Estimated by a model fitted to DFT

formula, method, remark, result
fcc Pt(100)/tetragonal SrTiN₂(001) stack, ML-r²SCAN+rVV10, this method failed a lab check: work of separation, separation work 2.2 J m-2
β-NaFeO2-structured LiGaO₂(010) covered by Ru(0001), ML-r²SCAN+rVV10, this method failed a lab check: a work of adhesion's change between two substrates, ideal work of separation (W_sep) 1.8 J m-2
cubic DyH₂(111)/rutile RuO₂(110) stack, ML-r²SCAN+rVV10, -, separation work 3.8 J m-2
orthorhombic PtSi(011)/fcc Pt(100) stack, ML-r²SCAN+rVV10, -, separation work 4.1 J m-2
rhombohedral CrCl₃(0001)/hexagonal K₃Sb(0001) stack, ML-r²SCAN+rVV10, -, separation work 0.3 J m-2
monoclinic Pd₇Se₂(001)/hexagonal WS₂(0001) stack, ML-r²SCAN+rVV10, this method failed a lab check: work of separation, separation work 0.6 J m-2
ZrO₂(110) (polar orthorhombic hafnia type) covered by Na(110), ML-r²SCAN+rVV10, this method failed a lab check: a work of adhesion's change between two substrates, ideal work of separation (W_sep) 0.8 J m-2
orthorhombic SrZnO₂(001)/tetragonal SnO₂(101) stack, ML-r²SCAN+rVV10, -, separation work 2.3 J m-2
Fm-3m PrH2(111) on I41/amd TbPO4(110), ML-r²SCAN+rVV10, this method failed a lab check: work of separation, separation work 1.1 J m-2
orthorhombic HfTe₅(010)/cubic GaAs(111)B stack, ML-r²SCAN+rVV10, this method failed a lab check: work of separation, separation work 0.4 J m-2
fluorite CaF₂(110)/P-AuBr(001) stack, ML-r²SCAN+rVV10, -, separation work 0.2 J m-2
orthorhombic PtGe₂(101)/cubic TaN(100) stack, ML-r²SCAN+rVV10, -, separation work 2.2 J m-2
hexagonal AlB₂(0001)/tetragonal Sr₄P₂O(001) stack, ML-r²SCAN+rVV10, this method failed a lab check: work of separation, separation work 1.4 J m-2
P63/mmc C(0001) on R-3m Sr2NBr(10-14), ML-r²SCAN+rVV10, this method failed a lab check: work of separation, separation work 0.3 J m-2
trigonal Zr₅Te₆(101̄1)/tetragonal TlInTe₂(110) stack, ML-r²SCAN+rVV10, this method failed a lab check: work of separation, separation work 0.8 J m-2
CsCl-type TbZn(100)/fcc Al(111) stack, ML-r²SCAN+rVV10, -, separation work 2.5 J m-2
orthorhombic CaCl₂(010)/hexagonal AgCoO₂(101̄0) stack, ML-r²SCAN+rVV10, -, separation work 0.8 J m-2
P21/c TaON(11-1) on Fm-3m NaI(100), ML-r²SCAN+rVV10, -, separation work 0.3 J m-2
L12 Ni₃Si(111)/hexagonal Zr₅Ge₃(0001) stack, ML-r²SCAN+rVV10, -, separation work 3.7 J m-2
tetragonal Ni₃P(110)/rhombohedral ZnGeO₃(0001) stack, ML-r²SCAN+rVV10, this method failed a lab check: work of separation, separation work 0.9 J m-2
stannite Cu₂CdGeTe₄(001)/cubic KCl(110) stack, ML-r²SCAN+rVV10, -, separation work 0.3 J m-2
monoclinic Pt₃Si(101̄)/cubic TiW(110) [bcc (110)] stack, ML-r²SCAN+rVV10, -, separation work 4.4 J m-2
orthorhombic Mo₂C(101)/rutile IrO₂(100) stack, ML-r²SCAN+rVV10, -, separation work 4.1 J m-2
orthorhombic W₂C(101)/fcc Rh(110) stack, ML-r²SCAN+rVV10, -, separation work 5.4 J m-2
Ibam SiS2(010) on Fm-3m Cs2TeBr6(100), ML-r²SCAN+rVV10, -, separation work 0.2 J m-2
bcc Ta(111)/orthorhombic Cu₃Ge(100) stack, ML-r²SCAN+rVV10, -, separation work 3.7 J m-2
Ti-ended 211 MAX-structured Ti₂SnC(0001) covered by Cu(111), ML-r²SCAN+rVV10, "this method has passed no lab check, and failed one on pairs that react", ideal work of separation (W_sep) 4.2 J m-2
tetragonal Zr₃Si(110)/FeB-type ZrGe(110) stack, ML-r²SCAN+rVV10, -, separation work 3.4 J m-2
Fm-3m ScB12(110) on R-3c InF3(10-14), ML-r²SCAN+rVV10, this method failed a lab check: work of separation, separation work 3.1 J m-2
P63/mmc Ti(10-10) on Fm-3m Ag(110), ML-r²SCAN+rVV10, -, separation work 2.9 J m-2
thortveitite-structured Y₂Si₂O₇(110) covered by Al(111), ML-r²SCAN+rVV10, this method failed a lab check: a work of adhesion's change between two substrates, ideal work of separation (W_sep) 1 J m-2
hexagonal ZrB₂(101̄1)/cubic VN(100) stack, ML-r²SCAN+rVV10, -, separation work 2.7 J m-2